Output of a DFT surrogate.

When ordered Ba0.5Sr0.5PCl2OF2 (P-1, No. 2) is calculated with ML-HSE, the refractive index n is 1.581.
We ran ML-r²SCAN0, of the electrons alone, at long wavelengths on CsRb2Ta3O6(BO3)2 (Amm2, No. 38) and found that its refractive index n is 1.86.
We ran ML-HSE on Rb5(HF2)F4·2H2O (Pccn, No. 56) and found that its refractive index n is 1.406.
When CoNiGe2Ru2O10 (C2/m, No. 12) is calculated with ML-r²SCAN, of the electrons alone, at long wavelengths, the refractive index n is 2.76.
When Ca2InVO6 (P21/c, No. 14) is calculated with ML-r²SCAN, the refractive index n is 2.37.
When Ba2SnO4 (P21/c, No. 14) is calculated with ML-r²SCAN, the refractive index n is 1.91.
When Y2ZrO4(CN2) (P-1) is calculated with ML-HSE, the refractive index n is 2.00.
When Ba2ZnZr2OS6 (P-421m, No. 113) is calculated with ML-r²SCAN, the refractive index n is 2.40.
We ran ML-HSE on Sr2Bi2O7 (Imma, No. 74) and found that its refractive index n is 2.11.
When AcYTe3 (Pnma, No. 62) is calculated with ML-HSE, the refractive index n is 2.95.
When Er2BeS2F4 (R3, No. 146) is calculated with ML-r²SCAN, the refractive index n is 1.99.
We ran ML-HSE on C12H10N2S2 (P21, No. 4) and found that its refractive index n is 1.77.
When ordered Sr0.8Ca0.2S (I4/m, No. 87) is calculated with ML-PBE0, of the electrons alone, at long wavelengths, the refractive index n is 2.05.
When Sn3H5NO2SCd (P212121) is calculated with ML-r²SCAN and r²SCAN+rVV10, the refractive index n is 2.29.
We ran ML-HSE on Li2SrGeO4 (P3121, No. 152) and found that its refractive index n is 1.71.
When LuAl3O6 (Pna21, No. 33) is calculated with ML-HSE, the refractive index n is 1.81.
We ran ML-r²SCAN on V2Sn3Bi2O11 (C2/m, No. 12) and found that its refractive index n is 2.47.
When Sr2ThZrO6 (Fm-3m, No. 225) is calculated with ML-HSE, the refractive index n is 1.94.
We ran ML-HSE on Ag7NCl12 (P-1) and found that its refractive index n is 2.52.
We ran ML-r²SCAN on ordered Hg0.5Zn0.5Se (Pmc21, No. 26) and found that its refractive index n is 2.93.
We ran ML-r²SCAN and HSE06 on Gd3InO6 (Cmc21, No. 36) and found that its refractive index n is 2.01.
When LiYS2 (R-3m, No. 166) is calculated with ML-HSE, the refractive index n is 2.25.
When CaSnNbN3 (Cc, No. 9) is calculated with ML-r²SCAN, the refractive index n is 2.72.
When RbCrO2 (R-3m, No. 166) is calculated with ML-HSE, the refractive index n is 2.01.